Estimates, from a fitted model

For each compound: ML-estimated mean atomic volume [Å³ per atom]; ML-estimated melting point [kelvin]; ML-estimated hardness [GPa]; ML-estimated thermal conductivity [W m⁻¹ K⁻¹]
Cs₂AgSb 41.0, 838, 0.78, 0.63
Ca₂H₆C₄FO₄ 9.97, 724, 2.18, 1.58
CsH2CrNO3 14.77, 851, 2.25, 1.28
RbS₀.₈Mo₀.₂O₂F 18.26, 615, 1.36, 1.07
SrNbSeO₅F 14.69, 1306, 3.76, 1.28
Tl₂AsO₂ 20.8, 752, 1.42, 1.04
Ru₂N₉O₉ 15.19, 418, 2.12, 2.97
RbLiNb4B2O14 12.92, 1478, 8.1, 1.68
Lu₂TiZnO₆ 11.43, 1945, 10.7, 2.47
Tl2TcF5·H2O 14.94, 593, 1.53, 0.58
Pr₀.₇Nd₀.₃C₆N₉ 14.55, 868, 4.12, 4.23
Pr0.15La0.85Ta3O9 (Pnma) 12.40, 2129, 9.8, 2.05
rhombohedral Li₂GeSeO₆ (R3, No. 146) 10.19, 1106, 3.60, 4.05
YNa₃.₂K₀.₈As₂ 26.5, 1170, 2.07, 1.16
PrEuS₂O 20.6, 1846, 3.89, 2.09
SbH8N2O3F 9.31, 493, 0.74, 0.98